Neural-network predictions for possibly hypothetical materials (not first-principles results):

According to ML-r2SCAN+rVV10 with HSE06 band edges, Si on Al's site in CdAlAsSe in R3m (remark: further charges may be stable) has an E(+1/0) - E_VBM of 2.0 eV. According to ML-r2SCAN+rVV10, AgInSSe in I212121 (at 300 K) has a lattice thermal conductivity without isotope scattering of 0.5 W/(m K). At the ML-r2SCAN+rVV10 with HSE06 band edges level, Th3Sb4 (110)/Si (110) shows a valence band discontinuity ΔEv (positive if higher in Th3Sb4) of 0.3 eV. According to an ML model of a dielectric-dependent hybrid with spin–orbit coupling, BaZrO3/LaLu0.75Y0.25O3 on BaSn0.75Ge0.25O3(001) (remark: this method failed a lab check) has a conduction band discontinuity ΔEc (positive if higher in LaLu0.75Y0.25O3) of 2.1 eV.